Formula  Method  Remark  Estimated Tauc bandgap E_g [eV]
glassy 80.2Al2O3–12.6HfO2–7.2SiO2 (mol%)  ML-r²SCAN with HSE06's shift  a learned potential made the glass; this method failed a lab check  5.91
amorphous Al58Ga42 oxynitride with 45% N  ML-r²SCAN with HSE06's shift  a learned potential made the glass; this method failed a lab check  3.50
glassy 48.2ZrO2–29.3SiO2–17.8HfO2–4.7La2O3 (mol%)  ML-r²SCAN with HSE06's shift  a learned potential made the glass; this method failed a lab check  5.44
glassy 33.6Y2O3–26.4Ta2O5–32ZrO2–8SiO2 (mol%)  ML-r²SCAN with HSE06's shift  a learned potential made the glass; this method failed a lab check  5.02
amorphous Hf63Zr37 oxynitride with 8% N  ML-r²SCAN with HSE06's shift  a learned potential made the glass; this method failed a lab check  4.25
glassy Si0.73La0.21Zr0.06O1.402N0.329  ML-r²SCAN with HSE06's shift  a learned potential made the glass; this method failed a lab check  4.96
glassy Se40Si40Te20  ML-r²SCAN with HSE06's shift  a learned potential made the glass; this method failed a lab check  1.77
glassy Ta0.59La0.41O1.202N0.592  ML-r²SCAN with HSE06's shift  a learned potential made the glass; this method failed a lab check  3.60
glassy GaO0.947N0.368  ML-r²SCAN with HSE06's shift  a learned potential made the glass; this method failed a lab check  2.86
glassy 71TeO2–29SrO (mol%)  ML-r²SCAN with HSE06's shift  a learned potential made the glass; this method failed a lab check  3.78
amorphous Al68Ca32 oxide  ML-r²SCAN with HSE06's shift  a learned potential made the glass; this method failed a lab check  5.46
glassy Sb29Se63Te8  ML-r²SCAN with HSE06's shift  a learned potential made the glass; this method failed a lab check  1.08
glassy Sr0.76La0.24O0.857N0.175  ML-r²SCAN with HSE06's shift  a learned potential made the glass; this method failed a lab check  2.69
glassy 72.4SiO2–25.5ZrO2–2P2O5 (mol%)  ML-r²SCAN with HSE06's shift  a learned potential made the glass; this method failed a lab check  5.97
glassy 77Bi2O3–23In2O3 (mol%)  ML-r²SCAN with HSE06's shift  a learned potential made the glass; this method failed a lab check  2.95
amorphous Zr65Si24Y11 oxide  ML-r²SCAN with HSE06's shift  a learned potential made the glass; this method failed a lab check  5.33
glassy 64.4GeO2–13Nb2O5–22.6SiO2 (mol%)  ML-r²SCAN with HSE06's shift  a learned potential made the glass; this method failed a lab check  4.93
glassy Hf0.61Lu0.39O1.268N0.358  ML-r²SCAN with HSE06's shift  a learned potential made the glass; this method failed a lab check  3.87
amorphous Ge23Se77  ML-r²SCAN with HSE06's shift  a learned potential made the glass; this method failed a lab check  1.75
glassy 78.8SiO2–21.2K2O (mol%)  ML-r²SCAN with HSE06's shift  a learned potential made the glass; this method failed a lab check  5.96
glassy 73.9Ta2O5–26.1ZrO2 (mol%)  ML-r²SCAN with HSE06's shift  a learned potential made the glass; this method failed a lab check  4.68
glassy Si0.54Al0.46O1.018N0.501  ML-r²SCAN with HSE06's shift  a learned potential made the glass; this method failed a lab check  5.38
glassy 84.7HfO2–5.8Ta2O5–9.5ZrO2 (mol%)  ML-r²SCAN with HSE06's shift  a learned potential made the glass; this method failed a lab check  5.08
glassy Ge24Sn6Se70  ML-r²SCAN with HSE06's shift  a learned potential made the glass; this method failed a lab check  1.54
glassy Sb33Se44Te23  ML-r²SCAN with HSE06's shift  a learned potential made the glass; this method failed a lab check  0.96
glassy 32.2Al2O3–60.1SiO2–7.7K2O (mol%)  ML-r²SCAN with HSE06's shift  a learned potential made the glass; this method failed a lab check  6.23
glassy 44ZnO–36.3SnO2–9.9In2O3–9.9WO3 (mol%)  ML-r²SCAN with HSE06's shift  a learned potential made the glass; this method failed a lab check  2.81
glassy As9Bi12Te79  ML-r²SCAN with HSE06's shift  a learned potential made the glass; this method failed a lab check  0.61
glassy 61.1HfO2–20.8Ta2O5–18.1Al2O3 (mol%)  ML-r²SCAN with HSE06's shift  a learned potential made the glass; this method failed a lab check  4.96
amorphous Al36Zr27Mg21Nb16 oxide  ML-r²SCAN with HSE06's shift  a learned potential made the glass; this method failed a lab check  4.62
amorphous Ge31Te47Se22  ML-r²SCAN with HSE06's shift  a learned potential made the glass; this method failed a lab check  0.73
amorphous Si45B29Y26 oxide  ML-r²SCAN with HSE06's shift  a learned potential made the glass; this method failed a lab check  6.65